Estimated by a model fitted to DFT

MgO (magnesia), complex formed by a N atom occupying an O lattice site and a Re atom occupying a Mg lattice site (N_O–Re_Mg); ML-predicted HSE06 (remark: shallow levels aren't counted); (0/−1) defect level above the top of the valence band: 5.57 eV